compound & space group & system & method & remark & result \\
\hline
non-crystalline aluminum hafnium tantalum oxide (Hf/(Al+Hf+Ta) = 0.46, Ta/(Al+Hf+Ta) = 0.05) & - & - & ML-r²SCAN with HSE06's shift & a learned potential made the glass; this method failed a lab check & predicted Tauc gap energy E$_{T}$ 5.38 eV \\
Cu$_{3}$Al$_{4}$PS$_{6}$ & R3 & - & ML-r²SCAN+D4 & - & shear modulus G 39.3 GPa \\
non-crystalline zinc tin gallium oxide (Sn/(Zn+Sn+Ga) = 0.2, Ga/(Zn+Sn+Ga) = 0.18) & - & - & ML-r²SCAN+rVV10 & a learned potential made the glass & Young's modulus 106 GPa \\
Bi2IrO7 & Imma & - & ML-r²SCAN, quasi-harmonic to first order & - & mean linear thermal expansion coefficient at room temperature from r2SCAN 6.3 ppm/K \\
Mo$_{2}$Ta$_{13}$Hg$_{3}$ & Cmm2 & (001) facet & ML-RPBE & - & ΔE_H (RPBE) 0.15 eV \\
a-In-Mo (22 at.% Mo, balance In, 2.412 g/cc) & - & - & ML-r²SCAN+rVV10 & a learned potential made the glass & Young's modulus 73 GPa \\
interface of Al$_{0.75}$Ga$_{0.25}$As$_{0.3125}$Sb$_{0.6875}$ with CdSe on a (001) InAs$_{0.75}$P$_{0.25}$ substrate & - & - & ML-HSE06+SOC & this method failed a lab check & electron barrier from the first layer into the second layer -1.16 eV \\
BaCa$_{2}$YPt & P4/mmm & - & ML-r2SCAN & - & predicted E$_{g}$ 0.00 eV \\
RbBW$_{2}$O$_{8}$ & P-3m1 & - & ML-r2SCAN & - & m$_{h}$* 3.8 m_e \\
La$_{27}$In$_{8}$Ni$_{4}$ & P-3m1 & single In ↔ La site swap, charge: 0 & ML-r2SCAN & - & antisite pair formation energy (nearby sites) 0.73 eV \\
MgAsTe & P-1 & - & ML-r²SCAN+rVV10 & - & formation energy per atom -0.55 eV per atom \\
Fm-3m CaO(100)/Immm K$_{2}$PtS$_{2}$(001) junction & - & - & ML-r²SCAN+rVV10 & this method failed a lab check & work of separation W$_{sep}$ 0.39 J m-2 \\
Sr9Ca2Ge2P2N4 & Immm & - & ML-r²SCAN+rVV10 & - & plasma energy 1.22 eV \\
amorphous Si$_{0.2}$Ti$_{0.8}$O$_{2}$ in contact with WS$_{2}$ monolayer & - & - & ML-r²SCAN with hybrid band edges & a learned potential made the glass; this method failed a lab check & ΔE$_{c}$ (insulator minus the semiconductor) 0.27 eV \\
Mn3VSe4 & P-4m2 & at 300 K & ML-r2SCAN & - & lattice thermal conductivity κ$_{pure}$ of isotopically pure material 6.0 W/mK \\
amorphous B$_{0.7}$Al$_{0.3}$Th$_{1.85}$ in contact with GaN & - & - & ML-r²SCAN with hybrid band edges & a learned potential made the glass; this method failed a lab check & ΔE$_{c}$ (insulator minus the semiconductor) 0.84 eV \\
Mg$_{6}$Ti$_{3}$GeBi$_{9}$Sb$_{9}$O$_{50}$ & P1 & - & ML-r2SCAN & - & m$_{e}$* 1.39 m_e \\
U3OsTe2 & Pnma & (100) surface & ML-r2SCAN & - & E$_{vac}$ − E$_{F}$ 3.67 eV \\
Pd$_{3}$PtIn$_{3}$Ge & R3 & - & ML-r2SCAN & - & formation energy per atom -0.51 eV per atom \\
Cs$_{3}$Ge$_{2}$Br$_{2}$Cl$_{5}$ & I4/mmm & - & ML-r²SCAN+U+rVV10 & - & m$_{h}$* 0.193 m_e \\
CoFeGa$_{2}$Rh$_{4}$O$_{12}$ & P1 & - & ML-r²SCAN+U & - & predicted E$_{g}$ 0.89 eV \\
CuPS$_{3}$ & P4$_{2}$/mnm & - & ML-r2SCAN & - & m$_{h}$* 1.80 m_e \\
DyTa$_{2}$GeP$_{2}$Pt$_{17}$ & F-43m & - & ML-r2SCAN & - & shear modulus G 63 GPa \\
Nb$_{4}$Si$_{2}$Mo$_{2}$C$_{3}$ & P4$_{2}$/mmc & (221) facet & ML-r2SCAN & - & hydrogen adsorption energy calculated with the r²SCAN functional -0.81 eV \\